Surrogate-model predictions

1. monoclinic Nb2Se3(10-1) on top of rhombohedral NaLuS2(0001): estimated r²SCAN+rVV10 (remark: this method failed a lab check: work of separation) W_sep 0.36 J m⁻²
2. Fm-3m Ni(100) on R-3m PdCoO2(0001): estimated r²SCAN+rVV10 W_sep 5.15 J m⁻²
3. cubic Ir(100) on top of tetragonal AgLaOS(102): estimated r²SCAN+rVV10 (remark: this method failed a lab check: work of separation) W_sep 2.03 J m⁻²
4. TiSi2(001) (Cmcm) on top of tetragonal Ag4SiO4(111): estimated r²SCAN+rVV10 (remark: this method failed a lab check: work of separation) W_sep 2.26 J m⁻²
5. tetragonal Hf2Si(211) on top of tetragonal VNi3(112): estimated r²SCAN+rVV10 W_sep 4.48 J m⁻²
6. α-Ti3AlC2(0001) on top of tetragonal WSi2(110): estimated r²SCAN+rVV10 W_sep 4.86 J m⁻²
7. CsCl-type ErMg(111) on top of hexagonal K3Bi(0001): estimated r²SCAN+rVV10 (remark: this method failed a lab check: work of separation) W_sep 0.77 J m⁻²
8. Pm-3m ScRh3(110) on P63/mmc Ti(10-11): estimated r²SCAN+rVV10 W_sep 5.72 J m⁻²
9. cubic SrTl(111) on top of zircon-type HfSiO4(100): estimated r²SCAN+rVV10 (remark: this method failed a lab check: work of separation) W_sep 0.97 J m⁻²
10. Fddd Ag2SO4(011) on Fm-3m SrF2(110): estimated r²SCAN+rVV10 W_sep 0.83 J m⁻²
11. tetragonal CuAu(110) on top of rutile-type RuO2(110): estimated r²SCAN+rVV10 W_sep 1.59 J m⁻²
12. tetragonal ZrAl3(101) on top of tetragonal CuGaSe2(101): estimated r²SCAN+rVV10 (remark: this method failed a lab check: work of separation) W_sep 1.65 J m⁻²
13. MAX-phase Ti2GaN(0001) on top of rhombohedral RbLuO2(0001): estimated r²SCAN+rVV10 (remark: this method failed a lab check: work of separation) W_sep 0.48 J m⁻²
14. P4/nmm InBi(001) on Cmcm ScSi(001): estimated r²SCAN+rVV10 W_sep 0.82 J m⁻²
15. cubic ZrIr3(111) on top of hexagonal close-packed Lu(0001): estimated r²SCAN+rVV10 W_sep 4.55 J m⁻²
16. cubic Ge(100) on top of sulvanite-type Cu3TaTe4(100): estimated r²SCAN+rVV10 W_sep 0.79 J m⁻²